Neither calculated nor measured, every value below is a machine-learned model's estimate of what the named method would find. Some random noise has been added.

For a single Sn atom replacing Cd in the first coordination shell of the Cl-on-Te substitution in CdTe (F-43m), ML-estimated HSE06 gives the pair dissociation energy (energy needed to split the neutral pair into isolated neutral defects) as 1.03 eV.
For a single S atom replacing Ge at the boundary between Ge(110) and a film of Li (bcc) (remark: an idealized interface), ML-estimated r2SCAN gives the interfacial segregation energy (energy at the preferred interface site, taking the semiconductor interior as zero) as about -4.13 eV.
For a system consisting of the first-neighbour pair formed by the Pd-on-Ge substitution and O at an interstitial site in SiGe, the ML-estimated HSE06 neutral-pair binding energy is 0.4 eV.
The ML-estimated HSE06 data give the binding energy (energy released when two neutral defects form a neutral pair) for an extra Fe atom between lattice sites in the first coordination shell of the H-on-N substitution in bulk hexagonal BN as 5.2 eV.
Using ML-estimated HSE06, we find that the association energy (energy released on pairing, with all species neutral) for Ti on the Si sublattice directly beside interstitial Ag in Si (Fd-3m) is 2.5 eV.
For substitutional B as a nearest neighbour of Y on the Si sublattice in Si (Fd-3m), the ML-estimated HSE06 neutral-pair binding energy is about 1.0 eV.
Next is the nearest-neighbour pair of the B_i defect and one P atom in place of a host O atom in SrTiO3, where ML-estimated HSE06 puts the neutral-state binding energy at 3.6 eV.
